Properties predicted by machine learning (not simulated directly):

crystal & space group & functional & bulk resistivity times mean free path along the axis where the product is largest [×10⁻¹⁶ Ω m²] \\
\hline
AlAuMg₆ & #187 & ML-r2SCAN & 16.7 \\
Fe₂InMg₁₂NdY₃ & #123 & ML-r2SCAN & 39.4 \\
AuLa₃Pd₈ & #123 & ML-r2SCAN & 37.5 \\
Ga₅LiNb₃Os₆Zr & #194 & ML-r2SCAN & 36.4 \\
CoNiAl4 & Cmc21 & ML-r2SCAN & 31.7 \\
MnNiPdPt & Pmmm & ML-r2SCAN & 11.0 \\
Rh2AuZn3 & Cmmm & ML-r2SCAN+rVV10 & 24.3 \\
Al₂MnNiPd₂Ti₂ & #115 & ML-r2SCAN & 16.8 \\
Si3Co2Zn & P4/mmm & ML-r2SCAN & 33.5 \\
GaMnPd₅ & #123 & ML-r2SCAN & 15.8 \\
PdPt₂Rh₂U₂ & #12 & ML-r2SCAN & 29.9 \\
IrSc₂Sn₄Zn₃ & #115 & ML-r2SCAN & 31.5 \\
AlScTiZr & #129 & ML-r2SCAN & 30.9 \\
Ca₂MgP₃Pd₄ & #115 & ML-r2SCAN & 19.7 \\
Ge₂IrSc₃Zn₃ & #189 & ML-r2SCAN & 24.2 \\
AsNb₃ & #121 & ML-r2SCAN & 35.1 \\
Ca₆LaPd₁₅Zn₁₅Zr & #1 & ML-r2SCAN & 29.3 \\
Mg4HfGa5 & P4/mmm & ML-r2SCAN & 18.8 \\
HfNi₂Si₂ & #139 & ML-r2SCAN & 12.2 \\
Sc14CdAs7Se8 & C2/c & ML-r2SCAN & 35.1 \\
Ag₄Al₂Au₃ & #187 & ML-r2SCAN & 14.3 \\
Al₄CoGd₂Sn₂ & #139 & ML-r2SCAN & 70 \\
Co₃MnSe₂Te₂ & #129 & ML-r2SCAN+rVV10 & 185 \\
NSnTh & #129 & ML-r2SCAN & 123 \\